Surrogate-model predictions

| Formula | Theory | Remark | Work of separation [J/m²] |
|---|---|---|---|
| Ag(111)/TaSi₂(112̄1) (C40 structure) | surrogate r2SCAN+rVV10 | this method has passed no lab check, and failed one on pairs that react | 2.2 |
| hexagonal Sm(0001)/tetragonal Sr₄As₂O(001) junction | surrogate r2SCAN+rVV10 | this method failed a lab check: work of separation | 1 |
| tetragonal Sn(101)/tetragonal Ba₄As₂O(001) junction | surrogate r2SCAN+rVV10 | this method failed a lab check: work of separation | 1 |
| C15 MgCu₂(111)/oP₁₀-CrB₄(001) junction | surrogate r2SCAN+rVV10 | - | 3.6 |
| hexagonal SrAg₅(0001)/tetragonal Sn(110) junction | surrogate r2SCAN+rVV10 | - | 1.7 |
| tetragonal Ti₅Si₄(100)/α-Ta(100) junction | surrogate r2SCAN+rVV10 | - | 4.2 |
| hexagonal Ni₃N(0001)/cubic CdS(111)A junction | surrogate r2SCAN+rVV10 | this method failed a lab check: work of separation | 1.9 |
| hexagonal SrAg₅(0001)/α-Al(110) junction | surrogate r2SCAN+rVV10 | - | 1.9 |
| Im-3m V(100) on P42/mnm RuO2(100) | surrogate r2SCAN+rVV10 | - | 6.4 |
| Pm-3m Pd3Sn(110) on Fdd2 Sr3As4(110) | surrogate r2SCAN+rVV10 | this method failed a lab check: work of separation | 1.9 |
| hexagonal PdTe(101̄0)/orthorhombic Sr₃GeO(100) junction | surrogate r2SCAN+rVV10 | this method failed a lab check: work of separation | 1.5 |
| tetragonal HfSiS(001)/tetragonal Ta₅Ge₃(110) junction | surrogate r2SCAN+rVV10 | - | 2 |
| rhombohedral MgCN₂(011̄2)/orthorhombic OsAs₂(010) junction | surrogate r2SCAN+rVV10 | - | 0.4 |
| R-3c Ni3C(10-14) on Pm-3m SmRh(100) | surrogate r2SCAN+rVV10 | - | 4.1 |
| P63/mmc Zr(10-11) on Fm-3m NaI(110) | surrogate r2SCAN+rVV10 | this method failed a lab check: work of separation | 0.8 |
| AgMg(110)/LiGaO₂(100) (β-NaFeO2 structure) | surrogate r2SCAN+rVV10 | this method failed a lab check: a work of adhesion's change between two substrates | 1.7 |
| orthorhombic Sr₃GeO(010)/tetragonal NiSi₃P₄(100) junction | surrogate r2SCAN+rVV10 | - | 1.4 |
| Fm-3m Ag(110) on Pm-3m VRh3(100) | surrogate r2SCAN+rVV10 | - | 3 |
| orthorhombic Y₃TaO₇(100)/antifluorite K₂S(110) junction | surrogate r2SCAN+rVV10 | - | 1.1 |
| FeB-type ZrGe(110)/cubic CdTe(110) junction | surrogate r2SCAN+rVV10 | this method failed a lab check: work of separation | 1 |
| cubic LaPb₃(110)/tetragonal FePd(001) junction | surrogate r2SCAN+rVV10 | - | 2.2 |
| cubic SrMg(110)/D03 LaMg₃(110) junction | surrogate r2SCAN+rVV10 | - | 1.3 |
| Fm-3m Au(100) on Cmce LaOS(111) | surrogate r2SCAN+rVV10 | this method failed a lab check: work of separation | 0.9 |
| Pnma MoGe2(001) on Fm-3m MgO(100) | surrogate r2SCAN+rVV10 | this method failed a lab check: work of separation | 0.9 |